| crystal | space group | functional | highest plasma frequency [eV] |
|---|---|---|---|
| La3Pd4Cu4 | Immm | ML-r2SCAN meta-GGA | 3.8 |
| Mg5PtPd4 | P4/mmm | ML-r2SCAN meta-GGA | 6.8 |